Output of a DFT surrogate for materials that may not exist (not simulated directly)

Within ML-r2SCAN+rVV10, Al (001)/rutile-type SiO2 (100) (remark: this method failed a lab check) is found to have a work of adhesion (at most twice the metal's surface energy) of 0.233 J/m².
Within ML-r2SCAN+rVV10, CuPd (110)/tetragonal zirconia-type HfO2 (101) (remark: this method failed a lab check) is found to have a work of adhesion (at most twice the metal's surface energy) of 1.24 J/m².
Pt (111)/RuB2 (110) was studied in ML-r2SCAN+rVV10 (remark: this method failed a lab check), where its work of adhesion (at most twice the metal's surface energy) equals 4.21 J/m².
AgMg (110)/C-terminated Ti3AlC (001) was studied in ML-r2SCAN+rVV10 (remark: this method failed a lab check), where its work of adhesion (at most twice the metal's surface energy) equals 1.99 J/m².
Within ML-r2SCAN+rVV10, Tl (0001)/rutile-type GeO2 (101) (remark: this method failed a lab check) is found to have a work of adhesion (at most twice the metal's surface energy) of 0.86 J/m².
Within ML-r2SCAN+rVV10, CuPd (110)/VSi-terminated V3Si (001) (remark: this method failed a lab check) is found to have a work of adhesion (at most twice the metal's surface energy) of 3.94 J/m².
TiAl(101) on BeO(10−10) (wurtzite structure) was studied in ML-r2SCAN+rVV10 (remark: this method failed a lab check), where its work of adhesion (at most twice the metal's surface energy) equals 0.83 J/m².
Within ML-r2SCAN+rVV10, Bi (0001)/Ta2O5 (111) (remark: this method failed a lab check) is found to have a work of adhesion (at most twice the metal's surface energy) of 0.323 J/m².